Surrogate-model predictions

surrogate HSE06 run on ferroelectric orthorhombic HfO2, F interstitial adjacent to a substitutional Li impurity at the Hf site (remark: shallow levels aren't counted) finished: transition level above valence band (-1/-2) = 1.5 eV